monoclinic Zn2AsPO7 in Cm, no. 8 / ML-r2SCAN / me* 0.4 m₀
trigonal In6AsP5 in P31m, no. 157 / ML-r2SCAN+rVV10 / me* 0.08 m₀
rhombohedral FrPbF3 in R3c, no. 161 / ML-r2SCAN / me* 0.8 m₀
cubic Ba2CrSrO6 in Fm-3m, no. 225 / ML-r2SCAN+U / me* 1.4 m₀
monoclinic KNa3Au2As2 in Pm, no. 6 / ML-r2SCAN+rVV10 / me* 0.24 m₀
monoclinic CsTlK2I4 in P2/m, no. 10 / ML-r2SCAN+rVV10 / me* 0.6 m₀
cubic Ra3GeS4 in Pm-3m, no. 221 / ML-r2SCAN+rVV10 / me* 0.3 m₀
rhombohedral Cs4MnF6 in R-3c, no. 167 / ML-r2SCAN / me* 0.5 m₀
monoclinic C14H24Si2 in C2/m, no. 12 / ML-r2SCAN+rVV10 / me* 2.8 m₀
In2Cr2O7 in C2/m / ML-HSE06 / me* 3 m₀
triclinic Y2Co(SO4)2(TeO3)2 in P-1, no. 2 / ML-r2SCAN+U / me* 18 m₀
orthorhombic CsKMoS2O2 in Pmm2, no. 25 / ML-r2SCAN+rVV10 / me* 2.2 m₀
triclinic Ge30H40N2O2S4 in P-1, no. 2 / ML-r2SCAN+rVV10 / me* 1.3 m₀
monoclinic C11H12F3PO2 in P21, no. 4 / ML-r2SCAN+rVV10 / me* 6 m₀
monoclinic MgZrN2 in C2/c, no. 15 / ML-r2SCAN / me* 0.4 m₀
Ra3Fe2TiO9 in P63mc / ML-r2SCAN+U / me* 4 m₀
orthorhombic Nb2Pd3Se8 in Pbam, no. 55 / ML-r2SCAN / me* 0.6 m₀
Ba3Tl2Te2Cl4 in Cm / ML-r2SCAN+rVV10 / me* 0.6 m₀
orthorhombic Y4Lu9Sc3S24 in P212121, no. 19 / ML-r2SCAN+rVV10 / me* 1.2 m₀
orthorhombic CaY2H8 in Immm, no. 71 / ML-r2SCAN / me* 0.7 m₀
monoclinic Ba3Gd3Lu2Cd2F25 in C2/c, no. 15 / ML-r2SCAN / me* 0.9 m₀
TmAgSe2 in P212121 / ML-r2SCAN / me* 0.8 m₀
monoclinic Rh2Hf3O9 in C2/c, no. 15 / ML-r2SCAN / me* 1.5 m₀
monoclinic Mg2YWO6 in C2/m, no. 12 / ML-r2SCAN+U / me* 2.4 m₀